At the ML-r²SCAN with HSE06 band edges level, a Te atom occupying a Se lattice site (TeSe) in tantalum palladium selenide (Ta2Pd3Se8) (space group Pbam) (in the growth limit that most favours this defect) (remark: further charges may be stable) shows a ΔH_f (E_F = E_VBM + E_g/2) of 0.10 eV. At the ML-r²SCAN with HSE06 band edges level, an O self-interstitial (O(i)) in BiPO4 (bismuth orthophosphate) (space group C2/c) (in the growth limit that most favours this defect) (remark: further charges may be stable) shows a ΔH_f (E_F = E_VBM + E_g/2) of 2.89 eV. According to ML-r²SCAN with HSE06 band edges, a vanadium atom occupying a Cd lattice site in CdGeAsP (space group I212121) (in the growth limit that most favours this defect) (remark: further charges may be stable) has a ΔH_f (E_F = E_VBM + E_g/2) of 1.35 eV. At the ML-r²SCAN with HSE06 band edges level, a S-on-Ag antisite (SAg) in silver tantalum sulfide (AgTaS3) (space group Pnma) (in the growth limit that most favours this defect) (remark: further charges may be stable) shows a ΔH_f (E_F = E_VBM + E_g/2) of 1.01 eV. At the ML-r²SCAN with HSE06 band edges level, a H-on-C antisite (HC) in C10H8O2 (space group P-1) (in the growth limit that most favours this defect) (remark: further charges may be stable) shows a ΔH_f (E_F = E_VBM + E_g/2) of 1.21 eV. At the ML-r²SCAN with HSE06 band edges level, B vacancy in SrB4Te7 (space group Pmn21) (in the growth that favours it most) (remark: further charges may be stable) shows a ΔH_f (E_F = E_VBM + E_g/2) of 0.48 eV. At the ML-r²SCAN with HSE06 band edges level, a Zr atom occupying a Sc lattice site (ZrSc) in scandium carbide (Sc4C3) (space group I-43d) (in the growth limit that most favours this defect) (remark: further charges may be stable) shows a ΔH_f (E_F = E_VBM + E_g/2) of 0.90 eV. According to an ML model of the study of a defect (r²SCAN+rVV10, against HSE06's band edges), interstitial S (S(i)) in ordered In0.75Al0.25As (space group P-43m) (remark: further charges may be stable) has an E_f(defect) at E_F = (E_V + E_C)/2 for the most favorable chemical potentials of 2.32 eV.